Machine-learning estimates, not calculations

Compound	Functional	Remark	Work of separation [J/m²]
Pm-3m SrTl(111) on P6/mmm YbSi2(10-11)	ML-predicted r²SCAN+rVV10	-	1.19
cubic RbH(110) on top of monoclinic BiScO3(010)	ML-predicted r²SCAN+rVV10	-	1.23
Pmc21 AlInN2(100) [wurtzite (11-20)] on Pnma Sb2Se3(100)	ML-predicted r²SCAN+rVV10	-	0.64
hexagonal Nb2AlC(0001) on top of orthorhombic PdGe(101)	ML-predicted r²SCAN+rVV10	-	3.94
cubic FeCo(110) on top of cubic BP(110)	ML-predicted r²SCAN+rVV10	this method failed a lab check: work of separation	3.27
Fm-3m Co(100) on Pm-3m Ni3Si(111)	ML-predicted r²SCAN+rVV10	-	4.27
P4/mbm Ta3B2(111) on Pnnm CrB4(100)	ML-predicted r²SCAN+rVV10	-	5.54
hexagonal Be(10-11) on top of cubic NbO(100)	ML-predicted r²SCAN+rVV10	-	3.57
rhombohedral Ti8C5(01-15) on top of hexagonal AlB2(0001)	ML-predicted r²SCAN+rVV10	-	3.97
rhombohedral CaCN2(01-12) on top of rhombohedral LaAlO3(11-20)	ML-predicted r²SCAN+rVV10	-	1.06
fcc Cu(110) on top of rhombohedral NdAlO3(10-14)	ML-predicted r²SCAN+rVV10	this method failed a lab check: work of separation	1.16
orthorhombic CuTe(001) on top of B1 LiF(100)	ML-predicted r²SCAN+rVV10	this method failed a lab check: work of separation	0.17